Output of a DFT surrogate for materials that may not exist.

[ML-r2SCAN] Ga2InN3 (space group Cmc21), (100) surface: surface energy = 1.70 J m⁻²
[ML-r²SCAN+rVV10] glassy 75.4Al₂O₃-24.6PbO (mol%) (remark: a learned potential made the glass): density = 4.14 g/cm^3
[ML-r2SCAN] Ta₄TiN₃ (space group R3̄m), (101̄4) surface plane: surface energy = 2.26 J m⁻²
[ML-HSE06] ordered Mg₀.₂Cd₀.₈Te (space group R3m), vanadium on the Mg site (remark: further charges may be stable): (0/1+) CTL above the VBM = 0.56 eV
[ML-RPBE] NiPt2Al3 (space group P-3m1), (0001) surface: RPBE Ead(COOH) = -0.43 eV
[ML-r2SCAN] K3Li9Si5Ge6O28 (space group I41/a): electron effective mass = 0.56 m₀
[ML-r²SCAN+rVV10] glassy 63ZnO-25GeO₂-12WO₃ (mol%) (remark: a learned potential made the glass): Young's modulus = 75 GPa
[ML-r2SCAN] PaCsAs₂ (space group P3̄m1): electron effective mass = 6.2 m₀
[ML-r2SCAN] Ta₃La₃N₈ (space group P4/mmm), neutral vacancy on the Ta sublattice, Ta-rich regime: formation energy = 7.98 eV
[an ML model of a learned potential] glassy Ge₁₁Bi₆S₈₃: density = 2.50 g/cm^3
[ML-r²SCAN+rVV10] monolayer ZrS3 on VSe2: unrelaxed separation energy per unit area = 0.29 J m⁻²
[ML-r²SCAN+rVV10] bilayer Ta₃Br₈ (remark: this method failed a lab check): reversible work of separation per unit interface area = 0.238 J m⁻²